Approximate values: calculated results with some random noise added.

In the case of a defect pair of F replacing O and N replacing O (F_O–N_O) in corundum (Al₂O₃), the lowest energy found relative to the nearest pair (charge 0, 3.96 Å apart) from approximate r²SCAN is 0.61 eV.
Within approximate r²SCAN, the lowest energy found relative to the nearest pair (charge 0, 4.57 Å apart) for a defect pair of Mg replacing Zn and S replacing O (Mg_Zn–S_O) in ZnO comes to -0.3 eV.
In this work, the lowest energy found relative to the nearest pair (charge +1, 5.45 Å apart) for a defect pair of a substitutional C atom and a substitutional Sb atom (C_Si–Sb_Si) in Si at the approximate r²SCAN level is about -0.18 eV.
The approximate r²SCAN prediction for the lowest energy found relative to the nearest pair (charge +2, 3.61 Å apart) of a defect pair of F replacing C and Ga replacing Si (F_C–Ga_Si) in 4H-SiC is about 1.28 eV.
Property: lowest energy found relative to the nearest pair (charge -2, 5.68 Å apart); system: B on Ge's site next to Ga on Ge's site in diamond-cubic Ge (Fd-3m); approximate r²SCAN value: -0.15 eV.
Within approximate r²SCAN, the lowest energy found relative to the nearest pair (charge -1, 5.44 Å apart) for Br on Te's site next to a vacancy of Cd in zinc-blende CdTe (F-43m) comes to 0.36 eV.
Here the lowest energy found relative to the nearest pair (charge -1, 3.53 Å apart) for a defect pair of N replacing O and Zr replacing Si (N_O–Zr_Si) in low quartz (SiO₂) is given by approximate r²SCAN as -0.5 eV.
Note on a defect pair of a substitutional Ge atom and a substitutional S atom (Ge_Si–S_Si) in Si: lowest energy found relative to the nearest pair (charge +2, 4.52 Å apart) with approximate r²SCAN is about 0.14 eV.
As for a defect pair of N replacing O and N replacing O (N_O–N_O) in monoclinic ordered Hf₀.₅Zr₀.₅O₂ (#7, long-range-ordered alloy), the lowest energy found relative to the nearest pair (charge -2, 3.81 Å apart) with approximate r²SCAN comes out at 0.10 eV.
What does approximate r²SCAN give for the lowest energy found relative to the nearest pair (charge +1, 3.73 Å apart) of B on Ga's site next to O on N's site in wurtzite GaN (P63mc)? 0.6 eV.
In this work, the lowest energy found relative to the nearest pair (charge +3, 4.83 Å apart) for a defect pair of Ta replacing Sn and a vacant O site (Ta_Sn–Vac_O) in rutile SnO₂ (#136) at the approximate r²SCAN level is -0.19 eV.
